Calculated results with some random noise added

Formula	Case	Method	Remark	Result
ferroelectric orthorhombic HfO2	complex formed by substitutional silicon on the hafnium site and an oxygen-site vacancy	approximate HSE06	-	transition level (-3/-4) above Ev 5.4 eV
sapphire (Al2O3)	complex formed by substitutional magnesium on the aluminum site and copper at an interstitial site	approximate HSE06	Mg_Al–Cu_i can rearrange into a lower defect	donor level (+1/0) above Ev 3.46 eV